Output of a DFT surrogate for real and hypothetical materials:

Sc3RuC4 deposited on diamond(001) | ML-r²SCAN with HSE06 band edges (remark: this method failed a lab check) | electron barrier 4.05 eV
GaAs/In0.5625Al0.125Ga0.3125As0.5Sb0.5 heterojunction, coherently strained to (110)-oriented GaAs | ML-HSE06 + SOC (remark: this method failed a lab check) | electron barrier from the first layer into the second -0.22 eV
K4MnH6 [C2/c] | ML-DFT-r2SCAN | hole mass 24.0 m_e
ZnSnTe3 [R-3] | ML-r²SCAN+rVV10 | shear modulus 13.6 GPa
Ca2Pd4Ge3 [Cmce], (041) surface | ML-DFT-r2SCAN | surface energy 1.01 J/m2
titanium disulfide (TiS2) [P63/mmc], rhodium atom occupying a titanium lattice site | ML-r²SCAN+rVV10 with HSE06 band edges (remark: further charges may be stable) | transition level above valence band (0/-1) 0.27 eV
NaLiP2O6 [C2/c] | ML-DFT-r2SCAN (remark: without LO-TO splitting) | highest zone-center phonon 1281 cm-1
Li3Cu2Sb2 [P-4m2], (001) surface | ML-DFT-r2SCAN | surface energy 0.63 J/m2
BaSm3TaB2O11 [P4/mmm], migration of the samarium vacancy, ion charge: 3, path: the easiest | ML-r²SCAN on a learned potential's paths | migration barrier 2.97 eV
BaGaF5 [P212121], palladium atom occupying a gallium lattice site | ML-DFT-HSE06 (remark: further charges may be stable) | transition level above valence band (0/-1) 4.88 eV
CdS6F2 [P-1], (012) surface, from the bulk band edges | ML-DFT-HSE06 | ionization potential 6.56 eV
film of crystalline Zr3W on amorphous Al2O3 | ML-DFT-r2SCAN (remark: a learned potential made the glass; this method failed a lab check) | effective work function 3.65 eV